{"formula": "Y13Ba2", "sg": "I-4, No. 82", "xc": "ML-r²SCAN", "plasma frequency [eV]": 1.12}